Predictions of a model fitted to DFT for real and hypothetical materials (not first-principles results)

Formula, Symmetry, System, Method, Remark, Result
Ga₂Sn₂O₇, "P2₁/c, monoclinic", -, ML-hybrid DFT (HSE06), -, estimated VBM–CBM gap 3.14 eV
Sn₂Mn₂Ba₃O₉, "Pc, monoclinic", -, ML-DFT (r2SCAN), -, modulus of rigidity 53 GPa
Mn₄GaCo₃Ge₄Ir₃Au, "Cmcm, orthorhombic", -, ML-DFT (PBEsol), -, intrinsic resistivity at 300 K 34.9 μΩ·cm
InAg(SeO₄)₂, "C2/m, monoclinic", -, ML-hybrid DFT (HSE06), -, static k value 8.6
La₂YAlTe₆, "Cmc2₁, orthorhombic", -, ML-r²SCAN+rVV10, without LO-TO splitting, maximum zone-center phonon frequency (no LO-TO splitting) 307 1/cm
amorphous Fe₅₆Mo₁₆Al₁₅B₁₃, -, -, ML-DFT (r2SCAN), a learned potential made the glass; the modulus is about 15% above a fully relaxed glass's, Young's modulus 155 GPa
amorphous 63.6Bi₂O₃-30.5SiO₂-5.9Al₂O₃ (mol%), -, -, ML-r²SCAN+rVV10, a learned potential made the glass, mass per unit volume 7.40 g cm⁻³
"K₀.₅Na₀.₅TaO₃–SrGeO₃ heterointerface, pseudomorphic on Y₀.₅Bi₀.₅GaO₃(001)", -, -, an ML model of a dielectric-dependent hybrid + spin-orbit coupling, this method failed a lab check, VBO (K₀.₅Na₀.₅TaO₃ − SrGeO₃) -0.40 eV
Pb₄MgSeS₄, "P3m1, trigonal", -, ML-r²SCAN+rVV10, -, average electron effective mass 0.30 m_e
amorphous C₆₁Mg₂₉B₁₀ (mass density 2.548 g cm⁻³), -, -, ML-r²SCAN+rVV10, a learned potential made the glass, Young's modulus 203 GPa
Ba₃Zn₂Ge₅Te₉Se₆, "R3m, rhombohedral", -, ML-r²SCAN+rVV10, -, hole effective mass mh* 0.86 m_e
InGeTe₂, "I4/mcm, tetragonal", -, ML-DFT (PBEsol), -, incompressibility 36.5 GPa
Ca₃Y₂Sb₄, "R3, rhombohedral", -, ML-DFT (r2SCAN), -, high-frequency dielectric constant ε∞ (r2SCAN) 12.2
Al₃O₄(OLi), "C2, monoclinic", -, ML-DFT (r2SCAN), -, high-frequency dielectric constant ε∞ (r2SCAN) 2.95
SrTiTaRh₂, "I4̄m2, tetragonal", -, ML-DFT (r2SCAN), -, plasma frequency 3.04 eV
MnCo3Ga4, I4/mmm, -, ML-DFT (r2SCAN), -, estimated VBM–CBM gap 0.00 eV
C10H11NO4, P-1, (110) surface, ML-r²SCAN+rVV10, -, ionization energy 5.67 eV
In0.1875Ga0.8125Sb/GaAs0.1875Sb0.8125 on InAs(110), -, -, ML-HSE06 + spin-orbit coupling, this method failed a lab check, CBO (GaAs₀.₁₈₇₅Sb₀.₈₁₂₅ − In₀.₁₈₇₅Ga₀.₈₁₂₅Sb) -0.24 eV
monolayer HfSe2 on ZrSiS, -, -, ML-r²SCAN+rVV10, -, unrelaxed work of separation W_sep 0.27 J m⁻²
Sc5Ag2Ta3Os10, C2/m, (201) surface, ML-DFT (r2SCAN), -, surface energy γ 2.60 J m⁻²
PIn2S4, R-3m, (0001) surface, ML-r²SCAN+rVV10, -, surface energy γ 0.13 J m⁻²
Fdd2 PtF4(010) on I4/mmm Na2HgO2(001), -, -, ML-r²SCAN+rVV10 with HSE06 band edges, -, VBO (PtF₄ − Na₂HgO₂) -1.39 eV
"In₀.₄₃₇₅Ga₀.₅₆₂₅As₀.₃₇₅Sb₀.₆₂₅–InSb heterointerface, pseudomorphic on In₀.₀₆₂₅Ga₀.₉₃₇₅As(110)", -, -, ML-HSE06 + spin-orbit coupling, this method failed a lab check, CBO (InSb − In₀.₄₃₇₅Ga₀.₅₆₂₅As₀.₃₇₅Sb₀.₆₂₅) -0.16 eV
amorphous 84Nb₂O₅-11.3HfO₂-4.7Y₂O₃ (mol%), -, -, ML-r²SCAN+rVV10, a learned potential made the glass, Young's modulus 70 GPa